formula  functional  remark  threshold shift [V]
amorphous SiO2/HfO2 with an oxide layer of Be, at 3.6×10¹⁴ cations/cm²  ML-r2SCAN  a learned potential made the glass; this method failed a lab check; the HfO2 is largely crystalline  0.054
amorphous SiO₂/HfO₂ with a mixed-oxide dipole layer (75% Sn, 25% Li)  ML-r2SCAN  a learned potential made the glass; this method failed a lab check; the HfO2 is largely crystalline  -0.269
amorphous SiO2/HfO2 with an oxide layer of 75% Pa and 25% Gd  ML-r2SCAN  a learned potential made the glass; this method failed a lab check; the HfO2 is largely crystalline  -0.191
amorphous SiO₂/HfO₂ with a mixed-oxide dipole layer (75% Al, 25% Yb)  ML-r2SCAN  a learned potential made the glass; this method failed a lab check; the HfO2 is largely crystalline  0.044
amorphous SiO₂/HfO₂ with a mixed-oxide dipole layer (75% Nb, 25% Nd)  ML-r2SCAN  a learned potential made the glass; this method failed a lab check; the HfO2 is largely crystalline  -0.239
amorphous SiO₂/HfO₂ with a mixed-oxide dipole layer (50% La, 50% Sr)  ML-r2SCAN  a learned potential made the glass; this method failed a lab check; the HfO2 is largely crystalline  -0.957
a-SiO₂/(Be,Lu)Ox/a-HfO₂ (interlayer with Be:Lu = 50:50 and 10.9×10¹⁴ cations cm⁻²)  ML-r2SCAN  a learned potential made the glass; this method failed a lab check; the HfO2 is largely crystalline  -0.130
amorphous SiO₂/HfO₂ with a mixed-oxide dipole layer (50% Nb, 50% Y)  ML-r2SCAN  a learned potential made the glass; this method failed a lab check; the HfO2 is largely crystalline  -0.198
amorphous SiO₂/HfO₂ with a mixed-oxide dipole layer (50% Lu, 50% Gd)  ML-r2SCAN  a learned potential made the glass; this method failed a lab check; the HfO2 is largely crystalline  -0.344
amorphous SiO₂/HfO₂ with a mixed-oxide dipole layer (75% Eu, 25% Ba)  ML-r2SCAN  a learned potential made the glass; this method failed a lab check; the HfO2 is largely crystalline  -0.707
amorphous SiO₂/HfO₂ with a mixed-oxide dipole layer (75% W, 25% Ag)  ML-r2SCAN  a learned potential made the glass; this method failed a lab check; the HfO2 is largely crystalline  -0.519
amorphous SiO2/HfO2 with an oxide layer of 50% Lu and 50% Sn  ML-r2SCAN  a learned potential made the glass; this method failed a lab check; the HfO2 is largely crystalline  -0.131
amorphous SiO₂/HfO₂ with a mixed-oxide dipole layer (50% Ce, 50% W)  ML-r2SCAN  a learned potential made the glass; this method failed a lab check; the HfO2 is largely crystalline  -0.474
amorphous SiO₂/HfO₂ with a mixed-oxide dipole layer (75% Al, 25% Mg)  ML-r2SCAN  a learned potential made the glass; this method failed a lab check; the HfO2 is largely crystalline  0.013
amorphous SiO2/HfO2 with an oxide layer of 75% Sc and 25% Al  ML-r2SCAN  a learned potential made the glass; this method failed a lab check; the HfO2 is largely crystalline  -0.073
a-SiO₂/a-HfO₂ (Bi oxide layer, 3.6×10¹⁴ cations cm⁻²)  ML-r2SCAN  a learned potential made the glass; this method failed a lab check; the HfO2 is largely crystalline  -0.719
amorphous SiO2/HfO2 with an oxide layer of 50% Ca and 50% Zr  ML-r2SCAN  a learned potential made the glass; this method failed a lab check; the HfO2 is largely crystalline  -0.494
amorphous SiO2/HfO2 with an oxide layer of 50% La and 50% W, at 10.9×10¹⁴ cations/cm²  ML-r2SCAN  a learned potential made the glass; this method failed a lab check; the HfO2 is largely crystalline  -0.418
amorphous SiO₂/HfO₂ with a mixed-oxide dipole layer (50% Nb, 50% Tl)  ML-r2SCAN  a learned potential made the glass; this method failed a lab check; the HfO2 is largely crystalline  -0.640
amorphous SiO2/HfO2 with an oxide layer of 75% Li and 25% U  ML-r2SCAN  a learned potential made the glass; this method failed a lab check; the HfO2 is largely crystalline  -0.778
amorphous SiO₂/HfO₂ with a mixed-oxide dipole layer (75% V, 25% Gd)  ML-r2SCAN  a learned potential made the glass; this method failed a lab check; the HfO2 is largely crystalline  -0.240
amorphous SiO₂/HfO₂ with a mixed-oxide dipole layer (50% Li, 50% Mo)  ML-r2SCAN  a learned potential made the glass; this method failed a lab check; the HfO2 is largely crystalline  -0.761
amorphous SiO2/HfO2 with an oxide layer of Ce, at 10.9×10¹⁴ cations/cm²  ML-r2SCAN  a learned potential made the glass; this method failed a lab check; the HfO2 is largely crystalline  -0.486
amorphous SiO₂/HfO₂ with a mixed-oxide dipole layer (75% Be, 25% Tl)  ML-r2SCAN  a learned potential made the glass; this method failed a lab check; the HfO2 is largely crystalline  -0.296